Sc₂Ba (Cm, #8), (100) surface plane by ML-DFT (r2SCAN) → surface energy per unit area 0.49 J m-2
Zr₄RhNiP₂ (Cm, #8) by ML-DFT (r2SCAN) → shear modulus μ 74 GPa